1. crystalline HfNb/a-HfSiO4: ML-r2SCAN meta-GGA (remark: a learned potential made the glass) ideal work of separation with unrelaxed surfaces 2.85 J/m^2
2. largely disordered AlNi/a-Al2O3, with 2 O/nm² at the interface: ML-r2SCAN meta-GGA (remark: a learned potential made the glass) ideal work of separation with unrelaxed surfaces 2.76 J/m^2
3. Ta3Be/a-ZrO2, with 4.5 O/nm² at the interface: ML-r2SCAN meta-GGA (remark: a learned potential made the glass) ideal work of separation with unrelaxed surfaces 3.48 J/m^2
4. crystalline NbAlN2 on amorphous HfSiO4: ML-r2SCAN meta-GGA (remark: a learned potential made the glass) ideal work of separation with unrelaxed surfaces 2.01 J/m^2
5. crystalline Ti3Ir on amorphous HfO2: ML-r2SCAN meta-GGA (remark: a learned potential made the glass) ideal work of separation with unrelaxed surfaces 4.31 J/m^2
6. Ni3Cr/a-SiO2: ML-r2SCAN meta-GGA (remark: a learned potential made the glass) ideal work of separation with unrelaxed surfaces 0.82 J/m^2
7. crystalline IrAlN2 on amorphous Al2O3: ML-r2SCAN meta-GGA (remark: a learned potential made the glass) ideal work of separation with unrelaxed surfaces 2.20 J/m^2
8. crystalline AgLa/a-Al2O3: ML-r2SCAN meta-GGA (remark: a learned potential made the glass) ideal work of separation with unrelaxed surfaces 3.11 J/m^2
9. largely disordered BaLa/a-HfO2: ML-r2SCAN meta-GGA (remark: a learned potential made the glass) ideal work of separation with unrelaxed surfaces 2.97 J/m^2
10. Pt3Ru/a-Al2O3: ML-r2SCAN meta-GGA (remark: a learned potential made the glass) ideal work of separation with unrelaxed surfaces 1.30 J/m^2
11. Zn3Sc/a-ZrO2: ML-r2SCAN meta-GGA (remark: a learned potential made the glass) ideal work of separation with unrelaxed surfaces 2.62 J/m^2
12. crystalline NbC on amorphous ZrO2: ML-r2SCAN meta-GGA (remark: a learned potential made the glass) ideal work of separation with unrelaxed surfaces 1.79 J/m^2